2L-Nb3Se2 | ML-r2SCAN+rVV10 (remark: this method failed a lab check) | work of separation: 0.483 J/m²
Hf3GeO8 in I-42m, C on Ge's site | ML-r2SCAN with HSE06 band edges (remark: further charges may be stable) | transition level above valence band (0/-1): 4.77 eV
PtCoFe2N in #123 | ML-DFT-r2SCAN | plasma frequency: 3.80 eV
BiIr2TaScSb in #82, Mg atom occupying a Sc lattice site (Mg_Sc) | ML-r2SCAN with HSE06 band edges (remark: further charges may be stable) | transition level above valence band (0/-1): 0.00 eV
SnFeCuAgTe4 in #15, temperature: 300 | ML-DFT-r2SCAN | mean lattice thermal conductivity with one isotope of each element at 300 K by the Boltzmann equation in r2SCAN: 0.78 W/(m K)
amorphous Ta44Al40Si16 oxide | an ML model of a learned potential | density: 4.87 g/cm³
LaAlO3(100) [Pm-3m] covered by LiF(100) [Fm-3m] | ML-r2SCAN+rVV10 with HSE06 band edges | valence offset (film less substrate): -3.12 eV
Tb2Ge2O7 in Fd-3m, (211) surface | ML-DFT-r2SCAN (remark: 4f levels left out) | ionization potential: 5.71 eV
CaSr2H6 in #14 | ML-DFT-r2SCAN | mean electron mass: 0.85 electron masses
amorphous Sb46As34S20 | ML-r2SCAN+rVV10 (remark: a learned potential made the glass) | Young's modulus: 30.0 GPa
junction between MgSTe (25% Te) and InGaP (31.25% In), (001) orientation, at the in-plane lattice constant of AlAs0.375P0.625 | ML-HSE06 + spin-orbit coupling (remark: this method failed a lab check) | electron barrier from the first layer into the second: -0.03 eV
YMgPd5P2 in P4/mmm, (001) surface | ML-DFT-r2SCAN | surface energy: 1.27 J/m²
Sr2BiAsP2O11 in R-3, (13-41) surface | ML-r2SCAN+rVV10 | ionization potential: 6.51 eV
ordered Hg0.25Cd0.75O in #221 | ML-r2SCAN+rVV10 | energy of formation: -0.99 eV per atom
Mn2I3Cl in C2/m | ML-DFT-HSE06 | predicted band gap: 3.45 eV
junction between β-Al1.25In0.25Ga0.5O3 and β-Al1.25In0.5Ga0.25O3, (001) orientation, at the in-plane lattice constant of β-Al1.5In0.5O3 | an ML model of a dielectric-dependent hybrid + spin-orbit coupling (remark: this method failed a lab check) | electron barrier from the first layer into the second: -0.22 eV
a-Al0.58La0.42O1.054N0.297 | ML-r2SCAN+rVV10 (remark: a learned potential made the glass) | Young's modulus: 105 GPa
amorphous Ge28Te46Se26 | ML-DFT-r2SCAN (remark: a learned potential made the glass) | static dielectric constant: 17.5
TaU3N4 in #13 | ML-DFT-r2SCAN | predicted band gap: 0.00 eV
Ni4Ga4Zn in #139 | ML-DFT-r2SCAN | shear modulus: 52 GPa
RuGa2(010) [Fddd] with a PtSi(100) [Pnma] overlayer | ML-r2SCAN+rVV10 (remark: this method failed a lab check) | work of separation: 3.08 J/m²
AgZrS2 in R-3m, (10-11) surface | ML-DFT-r2SCAN | work function: 4.37 eV
YBaTiIr4O9 in P4mm | ML-DFT-r2SCAN | shear modulus: 83 GPa
Pr3Au3Bi4 in I-43d | ML-r2SCAN+rVV10 | mean lattice thermal conductivity with one isotope of each element at 300 K by the Boltzmann equation in r2SCAN: 1.64 W/(m K)